bilayer Zn3Si2O5(OH)4 by ML-r2SCAN+rVV10 (remark: this method failed a lab check) -> work of separation 0.349 J/m²
Bi [C2/m, #12], dilute Si solute by ML-r2SCAN+rVV10 -> heat of solution from its element 1.05 eV
amorphous Ge31Sb5Se64 by ML-DFT-HSE06 (remark: a learned potential made the glass) -> predicted gap without tail states 2.15 eV
Mo3OTa(111) [Pm-3m, #221] by ML-DFT-r2SCAN -> surface energy 2.20 J/m2
CuSC4·5H2O [P-1, #2] by ML-r2SCAN+rVV10 -> hole mass 12.4 m_e
Cr3Li2O8 [P4bm, #100] by ML-r2SCAN+U and HSE06 -> static dielectric constant 9.2
a-(HfO2)0.681(TiO2)0.238(Nb2O5)0.049(Y2O3)0.032 by ML-r2SCAN+rVV10 (remark: a learned potential made the glass) -> density 7.67 g/cm³
GaNO2Zn2(11-20) [P63mc, #186] by ML-r2SCAN+rVV10 -> surface energy 1.66 J/m2